Estimated by a model fitted to DFT

Si-terminated A15-type V₃Si(111) with a CuAu(101) overlayer; surrogate r2SCAN+rVV10 (remark: this method has passed no lab check, and failed one on pairs that react); interfacial cleavage energy: 3.13 J m-2
CaCd₂Sb₂(10-11) [P-3m1] with a SrMg₂Bi₂(10-11) [P-3m1] overlayer; surrogate r2SCAN+rVV10; work of separation (WoS): 1.04 J m-2
Cmcm FeAl6(100) on F-43m TbNiSb(110); surrogate r2SCAN+rVV10 (remark: this method failed a lab check: work of separation); work of separation (WoS): 2.15 J m-2
NaCl(110) [Fm-3m] with a CoSi(110) [P2₁3] overlayer; surrogate r2SCAN+rVV10 (remark: this method failed a lab check: work of separation); work of separation (WoS): 0.39 J m-2
LaVO₄(010) [P2₁/c] with a TiSi₂(001) [Cmcm] overlayer; surrogate r2SCAN+rVV10 (remark: this method failed a lab check: work of separation); work of separation (WoS): 1.07 J m-2
ZrS₂(0001) [P-3m1] with a SrZnO₂(101) [Pnma] overlayer; surrogate r2SCAN+rVV10; work of separation (WoS): 0.54 J m-2
Pm-3m TiRe(100) on Fd-3m YRh2(111); surrogate r2SCAN+rVV10; work of separation (WoS): 4.13 J m-2
PbS(110) [Fm-3m] with a Mo₂GaC(0001) [P6₃/mmc] overlayer; surrogate r2SCAN+rVV10 (remark: this method failed a lab check: work of separation); work of separation (WoS): 2.53 J m-2